Output of a DFT surrogate for materials that may not exist (not calculations)

| Formula | Space group | System | Method | Remark | Ionization potential [eV] |
|---|---|---|---|---|---|
| (102) Pr₄Bi₂Mo₃O₁₈ surface | P2₁ | - | ML-DFT-r2SCAN | 4f levels left out | 6.24 |
| (100) Ca₂AcTaO₆ surface | P2₁ | - | ML-DFT-r2SCAN | - | 5.40 |
| (10-2) NbV₂O₆ surface | P2₁ | - | ML-r²SCAN+U | - | 5.60 |
| (010) SbPdPtO₈F surface | Pm | - | ML-DFT-r2SCAN | - | 7.86 |
| (101) CuCdGaS₃ surface | C222₁ | - | ML-r²SCAN+rVV10 | - | 5.47 |
| (103) Li₅Mg₂AlP₄ surface | I-42m | - | ML-DFT-r2SCAN | - | 4.01 |
| (10-17) Y₂SF₄ surface | R-3m | - | ML-DFT-r2SCAN | - | 6.10 |
| KAlTe2 | C2/c | (010) surface | ML-DFT-r2SCAN | - | 4.59 |
| (010) K₄Be₂SnSb₄ surface | Cc | - | ML-r²SCAN+rVV10 | - | 2.95 |
| (11-1) PbZrSiO₅ surface | C2/c | - | ML-DFT-r2SCAN | - | 6.09 |
| (010) AuAlSeS surface | I2₁2₁2₁ | - | ML-DFT-r2SCAN | - | 6.15 |
| In3Ge4As3P2 | P1 | (1-11) surface | ML-DFT-r2SCAN | - | 5.04 |
| (100) Zr₂SnO₅ surface | P2₁/m | - | ML-r²SCAN+rVV10 | - | 5.51 |
| Li3Ba2Mg2Al3S10 | P21 | (100) surface | ML-DFT-r2SCAN | - | 5.72 |
| (01-12) Sn₂S₃ surface | R-3 | - | ML-r²SCAN+rVV10 | - | 5.44 |
| (102) ordered K₀.₅Na₀.₅LaO₂ surface | P4/mmm | - | ML-DFT-r2SCAN | - | 3.60 |
| SrC2O2N2 | R3c | (11-20) surface | ML-DFT-r2SCAN | - | 5.20 |
| KTbSnS4 | P21 | (001) surface | ML-DFT-r2SCAN | 4f levels left out | 4.47 |
| (010) LiCa₃AsO₆ surface | Cm | - | ML-r²SCAN+rVV10 | - | 4.86 |
| (110) RbYZnSe₃ surface | Cmcm | - | ML-r²SCAN+rVV10 | - | 4.76 |
| (110) Zn₂Pd₃O₈ surface | P4₃32 | - | ML-DFT-r2SCAN | - | 6.64 |
| Si2MoO6 | C2/c | (11-1) surface | ML-r²SCAN+U | - | 6.58 |
| (100) Mn₆Ti₈O₂₅ surface | Pm-3m | - | ML-r²SCAN+rVV10 | - | 6.55 |
| Y2Cu2O5 | Pna21 | (110) surface | ML-r²SCAN+U+rVV10 | - | 4.41 |
| (001) ordered ZnTe₀.₇₅S₀.₂₅ surface | Pmc2₁ | - | ML-r²SCAN+rVV10 | - | 5.56 |
| (010) Cs₄Bi₂O₅ surface | P-1 | - | ML-r²SCAN+rVV10 | - | 3.38 |
| (102) Si₂BAsO₈ surface | P-4 | - | ML-DFT-PBEsol | - | 7.74 |
| (0001) Tl₂O surface | P-3m1 | - | ML-r²SCAN+rVV10 | - | 4.72 |
| (110) ScTaO₄ surface | I4₁ | - | ML-DFT-r2SCAN | - | 7.67 |
| (100) La₂HfO₅ surface | P2₁/c | - | ML-DFT-r2SCAN | - | 5.19 |
| HoNbO4 | P2/c | (010) surface | ML-DFT-r2SCAN | 4f levels left out | 7.86 |
| (111) Li₃NbS₄ surface | P-43m | - | ML-r²SCAN+rVV10 | - | 5.60 |